Properties predicted by machine learning for materials that may not exist (not first-principles results).

compound & space group & functional & result \\
\hline
ordered AlSb0.75As0.25 & P-43m & ML-r2SCAN+rVV10 & mean linear thermal expansion at 300 K 5 ppm/K \\
Mg2TeS & P3m1 & ML-r2SCAN meta-GGA & mean linear thermal expansion at 300 K 6 ppm/K \\
LaCdB5O10 & P21/c & ML-r2SCAN, quasi-harmonic to first order & mean linear thermal expansion at 300 K by r2SCAN 6 10⁻⁶/K \\
Pt2Ge & P-62m & ML-r2SCAN meta-GGA & mean linear thermal expansion at 300 K 12 ppm/K \\